# Approximate values from a learned model for possibly hypothetical materials (not first-principles results)

Calculations on Hf10.9Y10.5Si9.8Zr3.9O64.9 glass with ML-r2SCAN+rVV10 (remark: a learned potential made the glass) yield a ΔE_form of -3.56 eV/atom. Calculations on PSe glass (atomic ratio P:Se = 7:93) with ML-r2SCAN+rVV10 (remark: a learned potential made the glass) yield a density (d) of 4.07 g/cm^3. Calculations on MnSnTeO6 (P321) with ML-r2SCAN+U yield a G-modulus of 67 GPa. With ML-r2SCAN, we obtain for amorphous Al54Si46 oxynitride with 11% N (remark: a learned potential made the glass) an energy of formation per atom of -2.77 eV/atom.